Estimates, from a fitted model

Si0.9Ge0.1O2 (ML-estimated band-gap energy: 8.1 electron-volts)
PPd5Pt (No. 123)'s ML-estimated lattice constant a is 4.948 ångströms.
Thanks — so Bi2HgTe4 (No. 12) has an ML-estimated band gap of 0.39 eV, right?
Caption: CaMg0.0368Co0.8832Al0.16Si1.92O6 unit cell. ML-estimated zero-frequency dielectric constant: 7.4.
FeB-type EuCu (ML-estimated electrical resistivity: 28.2 μΩ cm)
ML-estimated thermal conductivity [GdAgMo2S8] = 1.0 W m⁻¹ K⁻¹
The ML-estimated atomic volume exhibited by SrErPb is 32.4 Å³ per atom.
Table 1. Selected properties of RbAgS. ML-estimated formation enthalpy: -0.68 eV/atom